# Values estimated by a neural network for real and hypothetical materials

With ML-r2SCAN, we obtain for Ti4Fe2O (space group Fd-3m) a vibrational contribution to the free energy at 1000 K of -280 meV atom⁻¹.
With ML-r2SCAN, we obtain for MgGe3O6 (space group P312) a vibrational contribution to the free energy at 1000 K of -177 meV atom⁻¹.
Calculations on Ni2RhS4 (space group P-1) with ML-r2SCAN yield a vibrational contribution to the free energy at 1000 K of -292 meV atom⁻¹.
With ML-r2SCAN, we obtain for La24Ti11SnO60 (space group Pm) a vibrational contribution to the free energy at 1000 K of -258 meV atom⁻¹.
Calculations on ordered Zr3Mo2.5W2.5O3 (space group Cm) with ML-r2SCAN yield a vibrational contribution to the free energy at 1000 K of -294 meV atom⁻¹.
With ML-r2SCAN+U, we obtain for AlZrO3 (space group P1) a vibrational contribution to the free energy at 1000 K of -164 meV atom⁻¹.
Calculations on ZnF2 (space group Pbca) with ML-r2SCAN yield a vibrational contribution to the free energy at 1000 K of -291 meV atom⁻¹.
With ML-r2SCAN+rVV10, we obtain for CrSnBS4 (space group P2_1) a vibrational contribution to the free energy at 1000 K of -293 meV atom⁻¹.